Neural-network predictions for materials that may not exist (not calculations):

When NiSb2(010) (Pnnm) grown on In2O3(100) (Ia-3) is calculated with ML-r2SCAN+rVV10 (remark: this method failed a lab check), the work of interfacial separation is 1.40 J m⁻². When RuSb2(110) (Pnnm) grown on Bi2O2Se(112) (I4/mmm) is calculated with ML-r2SCAN+rVV10 (remark: this method failed a lab check), the work of interfacial separation is 0.68 J m⁻². When InSe(0001) (R3m) grown on Er2O2Se(01-11) (P-3m1) is calculated with ML-r2SCAN+rVV10 (remark: this method failed a lab check), the work of interfacial separation is 0.34 J m⁻². When TaRu(101) (P4/mmm) grown on FeGa3(001) (P42/mnm) is calculated with ML-r2SCAN+rVV10 (remark: this method failed a lab check), the work of interfacial separation is 3.57 J m⁻². We ran ML-r2SCAN+rVV10 on P63/mmc Nb2AlC(0001) on I41/amd BaCu2O2(001) (remark: this method failed a lab check) and found that its work of interfacial separation is 2.64 J m⁻². When BaZrN2(001) (P4/nmm) grown on Y2Ge2O7(001) (P43212) is calculated with ML-r2SCAN+rVV10 (remark: this method failed a lab check), the work of interfacial separation is 1.36 J m⁻². We ran ML-r2SCAN+rVV10 on Ta2C(10-10) (P-3m1) grown on ZnSiN2(010) (Pna21) (remark: this method failed a lab check) and found that its work of interfacial separation is 3.76 J m⁻². When WC(10-10) (P-6m2) grown on SiO2(01-11) (P3221) is calculated with ML-r2SCAN+rVV10 (remark: this method failed a lab check), the work of interfacial separation is 1.18 J m⁻². We ran ML-r2SCAN+rVV10 on NaCl(100) (Fm-3m) grown on BaMg2As2(10-11) (P-3m1) (remark: this method failed a lab check) and found that its work of interfacial separation is 0.41 J m⁻². We ran ML-r2SCAN+rVV10 on MnIr(110) (P4/mmm) grown on TiGa3(001) (I4/mmm) (remark: this method failed a lab check) and found that its work of interfacial separation is 4.59 J m⁻². We ran ML-r2SCAN+rVV10 on Pbam Y4C5(100) on Im-3m W(110) (remark: this method failed a lab check) and found that its work of interfacial separation is 2.79 J m⁻². We ran ML-r2SCAN+rVV10 on La2Hf2O7(110) (Fd-3m) grown on AlN(10-10) (P63mc) (remark: this method failed a lab check) and found that its work of interfacial separation is 1.46 J m⁻². We ran ML-r2SCAN+rVV10 on Pm-3n W(110) on I41/a BaMoO4(101) (remark: this method failed a lab check) and found that its work of interfacial separation is 1.47 J m⁻². We ran ML-r2SCAN+rVV10 on Fm-3m TiN(100) on R-3 MgTiO3(0001) (remark: this method failed a lab check) and found that its work of interfacial separation is 0.93 J m⁻². When ZrB2(10-11) (P6/mmm) grown on Cu2CdGeTe4(001) (I-42m) is calculated with ML-r2SCAN+rVV10 (remark: this method failed a lab check), the work of interfacial separation is 1.46 J m⁻². When InGaZnO4(11-20) (R3m) grown on RbNdS2(0001) (R-3m) is calculated with ML-r2SCAN+rVV10 (remark: this method failed a lab check), the work of interfacial separation is 0.38 J m⁻². When Fe3Al2Si3(001) (P-1) grown on NaNO3(0001) (R-3c) is calculated with ML-r2SCAN+rVV10 (remark: this method failed a lab check), the work of interfacial separation is 2.79 J m⁻². We ran ML-r2SCAN+rVV10 on FeSi(110) (P213) grown on ZnGeP2(110) (I-42d) (remark: this method failed a lab check) and found that its work of interfacial separation is 2.09 J m⁻². When Cu2CdSnS4(001) (I-42m) grown on CdGeAs2(101) (I-42d) is calculated with ML-r2SCAN+rVV10 (remark: this method failed a lab check), the work of interfacial separation is 0.58 J m⁻². We ran ML-r2SCAN+rVV10 on LaCu2(0001) (P6/mmm) grown on Ti3SiC2(0001) (P63/mmc) (remark: this method failed a lab check) and found that its work of interfacial separation is 4.01 J m⁻². When Ta3Al2C(100) (P4132) grown on MoP(0001) (P-6m2) is calculated with ML-r2SCAN+rVV10 (remark: this method failed a lab check), the work of interfacial separation is 5.05 J m⁻². When MoO3(100) (Pnma) grown on Sr2Sn(100) (Pnma) is calculated with ML-r2SCAN+rVV10 (remark: this method failed a lab check), the work of interfacial separation is 2.23 J m⁻². When TiO2(110) (P42/mnm) grown on Ru(0001) (P63/mmc) is calculated with ML-r2SCAN+rVV10 (remark: this method failed a lab check), the work of interfacial separation is 1.50 J m⁻². When YbSi2(11-20) (P6/mmm) grown on Rb2TeCl6(111) (Fm-3m) is calculated with ML-r2SCAN+rVV10 (remark: this method failed a lab check), the work of interfacial separation is 0.55 J m⁻². When MoB(001) (I41/amd) grown on C(111) (Fd-3m) is calculated with ML-r2SCAN+rVV10 (remark: this method failed a lab check), the work of interfacial separation is 5.39 J m⁻². We ran ML-r2SCAN+rVV10 on Ca4Bi2O(001) (I4/mmm) grown on Si(110) (Fd-3m) (remark: this method failed a lab check) and found that its work of interfacial separation is 0.93 J m⁻². We ran ML-r2SCAN+rVV10 on CdSe(110) (F-43m) grown on Ca3WO6(001) (P21/c) (remark: this method failed a lab check) and found that its work of interfacial separation is 0.85 J m⁻². When P63/mmc InGaO3(0001) on P41212 TeO2(101) is calculated with ML-r2SCAN+rVV10 (remark: this method failed a lab check), the work of interfacial separation is 0.93 J m⁻². When Pt(110) (Fm-3m) grown on TiO2(100) (P42/mnm) is calculated with ML-r2SCAN+rVV10 (remark: this method failed a lab check), the work of interfacial separation is 1.03 J m⁻². We ran ML-r2SCAN+rVV10 on Ag2O3(010) (Fdd2) grown on MgO(100) (Fm-3m), coincidence cell 2 (remark: this method failed a lab check) and found that its work of interfacial separation is 1.19 J m⁻². When BaCO3(001) (Pnma) grown on Si(100) (Fd-3m), coincidence cell 2 is calculated with ML-r2SCAN+rVV10 (remark: this method failed a lab check), the work of interfacial separation is 0.62 J m⁻². We ran ML-r2SCAN+rVV10 on Mo2C(101) (Pbcn) grown on ZnP2(001) (P43212) (remark: this method failed a lab check) and found that its work of interfacial separation is 2.55 J m⁻².